These notes report only estimates from a machine-learned model of what the named methods would give, not calculations or measurements. Some random noise has been added.

According to ML-predicted r2SCAN, the segregation energy per dopant atom for the C-on-Si substitution at the interface of LaGe on Si(110) (remark: an idealized interface) equals about -1.4 eV.
The segregation energy (negative when the best interface site is more stable than a site inside the semiconductor) for N at an interstitial site at an interface site in the In (body-centred tetragonal)/Si(110) stack (remark: an idealized interface), according to ML-predicted r2SCAN, is about -1.7 eV.
Estimated segregation energy for an extra O atom between lattice sites in the interfacial region of TiAl2/Si(111) (remark: an idealized interface) (ML-predicted r2SCAN): about -0.33 eV.
For one vanadium atom in an interstitial position where Hf5Ge3 meets Si(001) (remark: an idealized interface), the interfacial segregation energy (energy at the preferred interface site, taking the semiconductor interior as zero) at the ML-predicted r2SCAN level of theory is -2.8 eV.
